Estimates for ideal, clean interfaces

With ML-predicted r2SCAN+rVV10, we obtain for AuCu3-type TmIn3(100) on orthorhombic IrSi(011) a work of separation of 2.6 J/m².
With ML-predicted r2SCAN+rVV10, we obtain for the AgMg(110)/Sc-terminated ScB2(11−21) interface (remark: this method has passed no lab check, and failed one on pairs that react) a work of separation of 1.6 J/m².
Calculations on P63/mcm Zr5Ge3(10-10) on Cmcm ZrSi2(021) with ML-predicted r2SCAN+rVV10 yield a work of separation of 3.1 J/m².
With ML-predicted r2SCAN+rVV10, we obtain for rhombohedral Ni3S2(10-11) on cubic CoSi2(110) a work of separation of 2 J/m².
Calculations on F-43m YNiSb(100) on F-43m CdTe(110) with ML-predicted r2SCAN+rVV10 yield a work of separation of 1 J/m².
Calculations on Pnma PtGe(101) on R-3m Sb2Te2Se(0001) with ML-predicted r2SCAN+rVV10 (remark: this method failed a lab check: work of separation) yield a work of separation of 0.8 J/m².
With ML-predicted r2SCAN+rVV10, we obtain for hcp Os(10-11) on orthorhombic Sr2Si(001) (remark: this method failed a lab check: work of separation) a work of separation of 3 J/m².
Calculations on MAX-phase V2GaC(10-10) on tetragonal BaTiO3(100) with ML-predicted r2SCAN+rVV10 (remark: this method failed a lab check: work of separation) yield a work of separation of 1.2 J/m².
With ML-predicted r2SCAN+rVV10, we obtain for hexagonal Mo2GaC(10-12) on rock-salt NiO(100) (remark: this method failed a lab check: work of separation) a work of separation of 1.8 J/m².
Calculations on trigonal Co2AlSi2(11-20) on hexagonal VP(10-10) with ML-predicted r2SCAN+rVV10 yield a work of separation of 2.6 J/m².
With ML-predicted r2SCAN+rVV10, we obtain for cubic Pd13Te3(100) on cubic BaO(100) (remark: this method failed a lab check: work of separation) a work of separation of 1.1 J/m².
With ML-predicted r2SCAN+rVV10, we obtain for cubic Ir(110) on tetragonal YSi2(103) a work of separation of 4.5 J/m².